Within ML-r²SCAN+rVV10, the (112) surface of Ba₂PdS₃ (Immm) is found to have a surface energy per unit area of 0.67 J/m2.
Within ML-r2SCAN, Y₂BiAg₂S₅ (C2/m) is found to have an E_f of -1.24 eV per atom.
The (0001) surface of CsAc₂SbTe₂ (P3̄m1) was studied in ML-r²SCAN+rVV10, where its IP equals 1.66 eV.
a CaO(100)/Ca₃WO₆(010) stack, coincidence cell 2 was studied in ML-r²SCAN+rVV10 with HSE06 band edges, where its valence band offset of the film with respect to the substrate equals 1.06 eV.